Throughout this document, values are a machine-learned model's estimates of what the named functional would produce, not calculations or measurements. Some random noise has been added.

The ML-estimated r2SCAN result for the interface segregation energy (lowest-energy interface site minus semiconductor bulk site) of an extra H atom between lattice sites at the Er3Si5/Si(110) interface (remark: an idealized interface) is -1.7 eV.
ML-estimated HSE06 binding energy (energy released when two neutral defects form a neutral pair) for a single Cr interstitial as a nearest neighbour of substitutional N on the Ge site in SiGe: 2.6 eV.
Note on a monovacancy with two Te and one As substituted in its first shell in Ge (remark: all defects neutral): total binding energy with ML-estimated HSE06 is 6.7 eV.
With exchange and correlation described by ML-estimated HSE06, the pair binding energy for a vacancy left by a missing S atom in the first coordination shell of the Ba-on-Zn substitution in zinc-blende ZnS (remark: all defects neutral) is about 1.6 eV.
For the GdSi2 (ThSi2 type)/Si(110) heterointerface hosting N at an interstitial site (remark: an idealized interface), the best-site segregation energy (interface minus semiconductor interior) at the ML-estimated r2SCAN level of theory is -2.7 eV.
The ML-estimated HSE06 data give the pair binding strength (energy by which the neutral pair lies below its separate neutral constituents) for Mn occupying one Zn site paired with S on the Te sublattice at nearest-neighbour distance in ZnTe as 0.6 eV.
The ML-estimated r2SCAN+rVV10 number for the relaxed work of separation (cost per unit area of detaching the film, with the impurity on the more favourable face) of the Ag(111)/Ru-ended RuSi(111) (caesium chloride structure) junction incorporating an amount of F equivalent to 1 ML (remark: this method has passed no lab check, and failed one on pairs that react) is 1.0 J/m2.
ML-estimated r2SCAN puts the relaxed interfacial work of separation for a film of TiN(001) on CaF2(110) (fluorite structure) with 6.0 Cl atoms per square nanometre at the interface (remark: not checked against measurements) at 0.4 J/m2.
Next is a complex of the Pd_Si substitutional defect and Mg at a site normally held by Si at nearest-neighbour separation in SiGe, where ML-estimated HSE06 puts the defect binding energy (pair and separate parts all uncharged, positive means bound) at about 0.36 eV.
We consider a vacancy with one Ga and one S on neighbouring lattice sites in silicon (remark: all defects neutral), for which the ML-estimated HSE06 overall binding energy is 3.94 eV.
The ML-estimated HSE06 prediction for the neutral-pair binding energy of the first-neighbour pair formed by a substitutional N atom and an interstitial N atom in germanium is about 2.0 eV.
The ML-estimated HSE06 prediction for the interstitial detachment energy (cost of moving the added interstitial far from the cluster, all species neutral) of interstitial Mn added to the C2V cluster in silicon is about 3.4 eV.
Within the ML-estimated r2SCAN approximation, the interfacial work of separation (both surfaces relaxed, impurity retained by the one that binds it more strongly) for the Au(001)/NaCl(110) (rock salt structure) interface after the addition of an amount of O equivalent to 0.62 ML (remark: not checked against measurements) takes the value 0.06 J/m2.
